A fitted model's guesses for known or invented materials.

LaC2 on top of CdS (0001)
functional: ML-r²SCAN with HSE06 band edges
remark: this method failed a lab check
n-SBH: -0.35 eV

La326 (No. 139)
functional: ML-HSE06
estimated band gap: 0.00 eV